{"formula": "crystalline HfPtC2 on amorphous HfO2 with 2 O/nm² between them", "xc": "ML-DFT-r2SCAN", "remark": "a learned potential made the glass", "unrelaxed work of adhesion [J/m^2]": 3.46}
{"formula": "crystalline RuTa on amorphous ZrO2 with 2 O/nm² between them", "xc": "ML-DFT-r2SCAN", "remark": "a learned potential made the glass", "unrelaxed work of adhesion [J/m^2]": 3.68}
{"formula": "Fe3Nb/a-Al2O3", "xc": "ML-DFT-r2SCAN", "remark": "a learned potential made the glass", "unrelaxed work of adhesion [J/m^2]": 2.43}
{"formula": "AuBe/a-SiO2", "xc": "ML-DFT-r2SCAN", "remark": "a learned potential made the glass", "unrelaxed work of adhesion [J/m^2]": 1.13}
{"formula": "crystalline Ru3Al/a-HfO2, with 2 interfacial O atoms per nm²", "xc": "ML-DFT-r2SCAN", "remark": "a learned potential made the glass", "unrelaxed work of adhesion [J/m^2]": 2.03}
{"formula": "largely disordered ReTl on amorphous HfSiO4", "xc": "ML-DFT-r2SCAN", "remark": "a learned potential made the glass", "unrelaxed work of adhesion [J/m^2]": 0.42}
{"formula": "Y3Pt/a-Al2O3, with 4.5 interfacial O atoms per nm²", "xc": "ML-DFT-r2SCAN", "remark": "a learned potential made the glass", "unrelaxed work of adhesion [J/m^2]": 3.37}
{"formula": "largely disordered Cd3Ni/a-ZrO2, with 7 interfacial O atoms per nm²", "xc": "ML-DFT-r2SCAN", "remark": "a learned potential made the glass", "unrelaxed work of adhesion [J/m^2]": 3.11}
{"formula": "crystalline W3PtC4/a-Al2O3", "xc": "ML-DFT-r2SCAN", "remark": "a learned potential made the glass", "unrelaxed work of adhesion [J/m^2]": 1.18}
{"formula": "Ta3Pt/a-HfO2", "xc": "ML-DFT-r2SCAN", "remark": "a learned potential made the glass", "unrelaxed work of adhesion [J/m^2]": 3.34}
{"formula": "crystalline Ru3Pd/a-Al2O3, with 4.5 interfacial O atoms per nm²", "xc": "ML-DFT-r2SCAN", "remark": "a learned potential made the glass", "unrelaxed work of adhesion [J/m^2]": 1.48}
{"formula": "crystalline Ti3VN4/a-ZrO2", "xc": "ML-DFT-r2SCAN", "remark": "a learned potential made the glass", "unrelaxed work of adhesion [J/m^2]": 1.91}
{"formula": "largely disordered CuZr/a-Al2O3, with 7 interfacial O atoms per nm²", "xc": "ML-DFT-r2SCAN", "remark": "a learned potential made the glass", "unrelaxed work of adhesion [J/m^2]": 3.21}
{"formula": "HfMo on amorphous HfO2 with 2 O/nm² between them", "xc": "ML-DFT-r2SCAN", "remark": "a learned potential made the glass", "unrelaxed work of adhesion [J/m^2]": 3.65}
{"formula": "Nb3Ni/a-SiO2", "xc": "ML-DFT-r2SCAN", "remark": "a learned potential made the glass", "unrelaxed work of adhesion [J/m^2]": 1.88}
{"formula": "Ba3Au on amorphous ZrO2", "xc": "ML-DFT-r2SCAN", "remark": "a learned potential made the glass", "unrelaxed work of adhesion [J/m^2]": 2.63}
{"formula": "Ca3Y on amorphous Al2O3", "xc": "ML-DFT-r2SCAN", "remark": "a learned potential made the glass", "unrelaxed work of adhesion [J/m^2]": 3.16}
{"formula": "largely disordered CrMg on amorphous HfO2 with 2 O/nm² between them", "xc": "ML-DFT-r2SCAN", "remark": "a learned potential made the glass", "unrelaxed work of adhesion [J/m^2]": 3.19}
{"formula": "ReMo on amorphous HfSiO4 with 7 O/nm² between them", "xc": "ML-DFT-r2SCAN", "remark": "a learned potential made the glass", "unrelaxed work of adhesion [J/m^2]": 1.56}
{"formula": "largely disordered Y3Sr/a-ZrO2, with 7 interfacial O atoms per nm²", "xc": "ML-DFT-r2SCAN", "remark": "a learned potential made the glass", "unrelaxed work of adhesion [J/m^2]": 4.19}
{"formula": "W3Hf on amorphous HfO2", "xc": "ML-DFT-r2SCAN", "remark": "a learned potential made the glass", "unrelaxed work of adhesion [J/m^2]": 3.45}
{"formula": "crystalline Nb3Mo/a-Al2O3, with 7 interfacial O atoms per nm²", "xc": "ML-DFT-r2SCAN", "remark": "a learned potential made the glass", "unrelaxed work of adhesion [J/m^2]": 2.00}
{"formula": "Co3Ca/a-ZrO2", "xc": "ML-DFT-r2SCAN", "remark": "a learned potential made the glass", "unrelaxed work of adhesion [J/m^2]": 2.62}
{"formula": "crystalline Ta3FeC4/a-HfO2", "xc": "ML-DFT-r2SCAN", "remark": "a learned potential made the glass", "unrelaxed work of adhesion [J/m^2]": 1.83}
{"formula": "crystalline W3AlN4/a-Al2O3, with 7 interfacial O atoms per nm²", "xc": "ML-DFT-r2SCAN", "remark": "a learned potential made the glass", "unrelaxed work of adhesion [J/m^2]": 3.77}
{"formula": "crystalline GaAgN2/a-HfSiO4", "xc": "ML-DFT-r2SCAN", "remark": "a learned potential made the glass", "unrelaxed work of adhesion [J/m^2]": 1.07}
{"formula": "V3Ir/a-Al2O3", "xc": "ML-DFT-r2SCAN", "remark": "a learned potential made the glass", "unrelaxed work of adhesion [J/m^2]": 2.72}
{"formula": "PtY/a-SiO2", "xc": "ML-DFT-r2SCAN", "remark": "a learned potential made the glass", "unrelaxed work of adhesion [J/m^2]": 1.79}
{"formula": "RuSr/a-Al2O3", "xc": "ML-DFT-r2SCAN", "remark": "a learned potential made the glass", "unrelaxed work of adhesion [J/m^2]": 1.98}
{"formula": "crystalline Hf3WC4/a-HfO2", "xc": "ML-DFT-r2SCAN", "remark": "a learned potential made the glass", "unrelaxed work of adhesion [J/m^2]": 2.05}
{"formula": "FeNb/a-ZrO2", "xc": "ML-DFT-r2SCAN", "remark": "a learned potential made the glass", "unrelaxed work of adhesion [J/m^2]": 3.20}
{"formula": "Fe3W/a-ZrO2", "xc": "ML-DFT-r2SCAN", "remark": "a learned potential made the glass", "unrelaxed work of adhesion [J/m^2]": 2.62}